formula & space group & system & functional & remark & result \\
\hline
cubic ScMgCu$_4$ & F$\bar{4}$3m & - & ML-r²SCAN & - & plasma frequency 5.1 eV \\
rhombohedral Cr$_{10}$Cu$_6$Ni$_3$Ge$_5$ & R$\bar{3}$m & - & ML-r²SCAN & - & energy of formation 0.0 eV/atom \\
trigonal CsInGeCl$_6$ & P312 & (11$\bar{2}$2) slab, from the bulk band edges & ML-HSE06 & - & ionization energy 7.0 eV \\
monoclinic AgUCl$_5$ & C2/c & - & ML-HSE06 & - & predicted band gap 3.0 eV \\
orthorhombic Ca$_3$Mg$_2$In$_9$ & Immm & (1 0 3) slab & ML-r²SCAN & - & work function 3.8 eV \\
CsLiSnF6 & P-31c & - & ML-r²SCAN & - & mean electron mass 0.7 m_e \\
GaAs0.625Sb0.375/In0.1875Al0.8125P on GaAs(001) & - & - & ML-HSE06+SOC & this method failed a lab check & electron barrier from the first layer into the second -0.3 eV \\
monoclinic K$_2$AuYbCl$_6$ & C2 & - & ML-r2SCAN+rVV10 & - & mean electron mass 32 m_e \\
K2TlW2Ga2O12 & P42/nnm & - & ML-PBEsol & - & bulk modulus 141 GPa \\
amorphous silicon niobium yttrium oxynitride (Nb/(Si+Nb+Y) = 0.32, Y/(Si+Nb+Y) = 0.2, N/(N+O) = 0.36) & - & - & an ML model of a learned potential & - & density 4.2 g/cm³ \\
a-Ti$_{0.56}$La$_{0.38}$Zr$_{0.06}$O$_{1.81}$ & - & - & ML-r2SCAN with HSE06's shift & a learned potential made the glass; this method failed a lab check & predicted Tauc gap 4.4 eV \\
rhombohedral AlSbSeS$_2$ & R3m & - & ML-HSE06 & - & predicted band gap 1.6 eV \\
trigonal Zn$_2$InAlS$_5$ & P3m1 & phosphorus dopant on an indium site (P$_{\mathrm{In}}$) & ML-r2SCAN with HSE06 band edges & further charges may be stable & transition level above valence band (0/-1) 1.9 eV \\
tetragonal LaMg$_2$PtSn & I4mm & - & ML-r²SCAN & - & bulk modulus 70 GPa \\
monolayer ZrS$_2$/ZrC(100) interface & - & - & ML-r2SCAN+rVV10 & - & unrelaxed work of separation 0.9 J/m² \\
bilayer AlGeTe & - & - & ML-r2SCAN+rVV10 & this method failed a lab check & work of separation 0.24 J/m² \\